Approximate values: calculated results with some random noise added.

Applied to crystalline Hf3WC4 deposited on a-Al2O3, with 2 interfacial O atoms per nm² (remark: a learned potential made the glass), approximate DFT-r2SCAN gives the work of separation W_sep without relaxation as 3.22 J m-2.
The approximate r2SCAN (Ansatz, on a learned potential's structure, mesh ang: 32) number for the per-defect segregation energy of a Σ9(221) grain boundary in Cu with C in hole 1 and C in hole 3 and O for its roomy atom is about -0.4 eV.
Based on approximate r2SCAN+rVV10 with HSE06 band edges, the VBO (ZrSeS − In2Se3-tet) for the 2D heterostructure In2Se3-tet/ZrSeS (remark: this method failed a lab check: barrier for holes) is estimated at about -0.39 eV.
The approximate DFT-r2SCAN value of the work of separation W_sep without relaxation for Ag3Hf deposited on a-HfSiO4 (remark: a learned potential made the glass) is about 1.02 J m-2.
Within the approximate DFT-HSE06 approximation, the dopant energy at the interface relative to that in bulk Si0.25Ge0.75 for substitutional Sb on Ge or Si sites at the Ge/Si0.25Ge0.75(001) interface (sheet concentration of 1.59×10¹⁴ atoms/cm²) (remark: the alloy is an ordered stand-in) takes the value about -0.03 eV.
Entry for silicon contacted by amorphous Ti0.50Si0.50 (sample 14) with Sb in place of Si at site 1 of plane 5 (4 neighboring Si atoms): approximate r2SCAN (VASP, relaxed, k points: 4, spin orbit: False) change in electron Schottky barrier height = -0.4 eV.
For the La2O2S(0001)/cubic HfO2(111) heterojunction, the CBO (La2O2S − HfO2) expected from approximate r2SCAN+rVV10 with HSE06 band edges is about -0.84 eV.
Using approximate DFT-r2SCAN, we find that the dopant energy at the interface relative to that in bulk AlAs for Ge in place of Al or Ga at the interface of AlAs on GaAs(001) (0.78×10¹⁴ per cm²) is 0.01 eV.
The approximate r2SCAN+rVV10 data give the work of separation W_sep for TiN(001) on a ZnO(10−10) substrate (remark: this method failed a lab check: a work of adhesion's change between two substrates) as 1.54 J m-2.
Using approximate HSE06 + spin-orbit coupling, we find that the VBO (GaAs0.3125Sb0.6875 − AlAs0.625Sb0.375) for a GaAs1−xSbx (x = 0.6875)/AlAs1−xSbx (x = 0.375) heterostructure grown on AlP0.375Sb0.625(001) is 0.9 eV.
The ε(0/1-) − Ev for gallium-site iron neighboring interstitial nitrogen in hexagonal gallium nitride, according to approximate DFT-r2SCAN, is 2.85 eV.
If you need the ε(4+/2+) − Ev for oxygen-site nitrogen neighboring a vacant aluminum site in rhombohedral perovskite lanthanum aluminate (remark: the host may rearrange around N_O–v_Al(+4)), approximate PBE0 gives about 2.0 eV.
We report the approximate r2SCAN+rVV10 with HSE06 band edges VBO (WTeSe − Mo0.75W0.25Se2) for the 2D heterostructure MoxW1−xSe2 (x = 0.75)/WTeSe (remark: this method failed a lab check: barrier for holes) as 0.05 eV.
The dopant energy at the interface relative to that in bulk AlN that approximate DFT-r2SCAN assigns to interstitial H at the AlN/GaN(0001) interface (sheet concentration of 2.85×10¹⁴ atoms/cm²) is -0.08 eV.
The approximate DFT-r2SCAN value of the relative energy of the interface interstitial (main interface site as zero) for interstitial H at the Ge/Si(110) interface (sheet concentration of 1.59×10¹⁴ atoms/cm²) is 0.1 eV.
At the approximate HSE06 + spin-orbit coupling level, the CBO (AlAs0.5Sb0.5 − In0.1875Al0.8125As0.6875Sb0.3125) for an In0.1875Al0.8125As0.6875Sb0.3125/AlAs1−xSbx (x = 0.5) heterostructure grown on InP(001) is about -0.20 eV.
Our approximate DFT-r2SCAN estimate of the per-defect segregation energy for the Σ17(334) Mo GB with S_Mo at the loose site and C_Mo at the tight site is about -1.9 eV.
